compound & symmetry & functional & direct optical absorption onset E$_{onset}$ at 1 μm⁻¹ [eV] \\
\hline
tetragonal NaLi$_2$TaSe$_4$ & P$\bar{4}$2m & ML-r2SCAN+rVV10 shifted to the HSE06 gap & 3.80 \\
trigonal MnSi$_2$B$_2$O$_8$ & P321 & ML-r2SCAN+U shifted to the HSE06 gap & 6.73 \\
orthorhombic Mg$_3$SiS$_5$ & Pnma & ML-r2SCAN+rVV10 shifted to the HSE06 gap & 4.46 \\
P11H17Br2N3Zn & P-1 & ML-r2SCAN+rVV10 shifted to the HSE06 gap & 3.30 \\
tetragonal Cs$_2$CdI$_5$ & I4mm & ML-r2SCAN+U+rVV10 shifted to the HSE06 gap & 1.35 \\
rhombohedral BiGaO$_3$ & R$\bar{3}$ & ML-r2SCAN+U shifted to the HSE06 gap & 4.43 \\
CeAlZn2P2O2 & P4mm & ML-r2SCAN shifted to the HSE06 gap & 2.00 \\
orthorhombic ordered CaSe$_{0.75}$S$_{0.25}$ & Pmmm & ML-r2SCAN+rVV10 shifted to the HSE06 gap & 3.85 \\